Estimates, from a fitted model

# ML-estimated compression modulus [GPa]; ML-estimated room-temperature thermal conductivity [W/mK]; ML-estimated hardness H [GPa]; ML-estimated enthalpy of formation ΔH_f [eV/atom]; ML-estimated mean atomic volume [Å³]
MnBi2: 39.5 7.4 1.10 -0.06 26
GdFe6Sn6: 108 7.9 5.5 -0.17 17.3
Ba3W0.2Mo0.8NbO8.5: 73 1.12 4.59 -3.0 15.1
Ca7Ge5La2: 46.4 1.36 2.82 -0.73 29
WO: 268 25.3 13.1 -1.1 11.3
Cs6PbO5: 27.1 0.65 1.44 -1.4 27
Ti4Cu3PbO12: 190 2.97 8.4 -2.4 10.4
ZnNi2OCl3: 38.2 2.17 2.57 -1.2 18.1